Rough figures, taken from calculations and perturbed at random

Calculations on the Y_Al substitutional defect adjacent to substitutional Zn on the Al site in alpha-Al2O3 with approximate HSE06 yield a transition level above valence band (+1/0) of 0.17 eV.

With approximate HSE06, we obtain for the 1NN complex of one C atom in place of a host O atom with Zr on the Hf sublattice in ferroelectric orthorhombic HfO2 (remark: the host may rearrange around C_O–Zr_Hf(+4); C_O–Zr_Hf(+4) may not be converged) a position of the +4/+3 level above the VBM of 2.86 eV.